Compound	Symmetry	Case	Method	Remark	Result
Tl14Hg10Te6Mo6Au	C2/m, monoclinic	-	ML-r²SCAN+rVV10	-	ΔEf -0.03 eV atom⁻¹
scheelite-type CaZnF4	-	Dy atom occupying a Ca lattice site	ML-r²SCAN with HSE06 band edges	further charges may be stable; 4f levels left out	transition level ε(0/-1) measured from the VBM 7.09 eV
AlIn2SbTe4	P-3, trigonal	-	ML-r²SCAN and r²SCAN+rVV10	-	static dielectric constant 18.4
Ba3AlN3	P6_3/m, hexagonal	neutral vacancy on the N sublattice, at the N-rich extreme	ML-r2SCAN	-	ΔEf 1.44 eV
BaSn0.5Ti0.5O3/SrSnO3 on PbZr0.5Ti0.5O3(001)	-	-	an ML model of a dielectric-dependent hybrid + spin-orbit coupling	this method failed a lab check	valence band step from SrSnO3 to BaSn0.5Ti0.5O3 0.45 eV
Mg2SbBO6	Pnma, orthorhombic	-	ML-r2SCAN	-	predicted band-gap energy 3.99 eV
Cr2ReO6	P42/mnm	(100) surface	ML-r2SCAN	-	E_vac − E_VBM 5.99 eV
C3H14F2N2O13S2Al2	P2_1, monoclinic	-	ML-r²SCAN+rVV10	-	predicted band-gap energy 6.24 eV
RhSnS	P21/c	N on S's site, in the growth that favours it most	ML-r²SCAN with HSE06 band edges	further charges may be stable	E_form (EF at midgap) 3.47 eV
YN	I23, cubic	-	ML-r²SCAN and HSE06	-	static dielectric constant 32.7
rhombohedral GeTe(11-20) grown on orthorhombic AgCu2PS4(010)	-	-	ML-r²SCAN+rVV10 with HSE06 band edges	-	valence band step from AgCu2PS4 to GeTe 1.06 eV
Sm4MnGa12	Im-3m, cubic	-	ML-r²SCAN, quasi-harmonic to first order	-	r²SCAN orientation-averaged coefficient of linear thermal expansion at room temperature 16.5 ppm/°C
BiAlO3(10-10) surface	P6_3/mmc, hexagonal	-	ML-RPBE	-	E_ads(H) from RPBE 0.28 eV
bilayer LuScS3	-	-	ML-r²SCAN+rVV10	this method failed a lab check	work of adhesion (Wad) 0.314 J/m²
Sn(100) in contact with HfSiO4(100)	-	-	ML-r²SCAN+rVV10	this method failed a lab check	separation work 0.53 J/m²
α-B6O(01-12) grown on hexagonal BN(0001)	-	-	ML-r²SCAN+rVV10 with HSE06 band edges	-	valence band step from BN to B6O 0.37 eV